Neural-network predictions (not simulated directly)

- PtHfS4 in P2/m: ML-r2SCAN+rVV10 electron effective mass 0.6 m_e
- Zn3InGaO6 in Cm: ML-DFT (r2SCAN) electron effective mass 0.24 m_e
- CsRbBrClF8 in C2/c: ML-DFT (r2SCAN) electron effective mass 10 m_e
- TiTaSbO6 in P-1: ML-DFT (r2SCAN) electron effective mass 4 m_e
- CdZn2F6 in P-31m: ML-DFT (r2SCAN) electron effective mass 0.4 m_e
- CaV3PdF12 in P-3: ML-r2SCAN+U electron effective mass 17 m_e
- Cs2RbYbCl6 in I4mm: ML-r2SCAN+rVV10 electron effective mass 35 m_e
- Si3Bi2Sb4S15 in Imm2: ML-r2SCAN+rVV10 electron effective mass 0.8 m_e
- Rb2AgAsCl6 in Fm-3m: ML-r2SCAN+rVV10 electron effective mass 0.3 m_e
- ZnAlPS in R3m: ML-DFT (r2SCAN) electron effective mass 0.4 m_e
- BaMo(AsO4)2 in C2/m: ML-DFT (r2SCAN) electron effective mass 8 m_e
- Nb3W(PO4)6 in R3: ML-r2SCAN+U electron effective mass 6 m_e
- CaScLa3O7 in Cc: ML-HSE06 with spin-orbit coupling where it matters, over all directions electron effective mass 1.7 m_e
- Ca2ScAlTe5 in Cmc21: ML-r2SCAN+rVV10 electron effective mass 0.6 m_e
- RbBr2Cl in Cm: ML-r2SCAN+rVV10 electron effective mass 1.0 m_e
- Ca5Pb9FeSi9O33 in P-6: ML-r2SCAN+U electron effective mass 2.2 m_e
- Li8MnO6 in R-3: ML-r2SCAN+U electron effective mass 6 m_e
- C8H16Cl2N2OPdS in P-1: ML-r2SCAN+rVV10 electron effective mass 9 m_e
- C5H8AgBrN2 in C2/m: ML-r2SCAN+rVV10 electron effective mass 2.2 m_e
- NaAsH2Se2 in C2/m: ML-r2SCAN+rVV10 electron effective mass 0.4 m_e
- LiZnYO3 in Cc: ML-r2SCAN, without spin-orbit coupling, over all directions electron effective mass 0.5 m_e
- neptunium tetrabromide in I41/amd: ML-r2SCAN+rVV10 electron effective mass 11 m_e
- CaPm2HfO6 in R3: ML-DFT (r2SCAN) electron effective mass 0.7 m_e
- Na4Mg(SCN)6 in P-31c: ML-DFT (r2SCAN) electron effective mass 3 m_e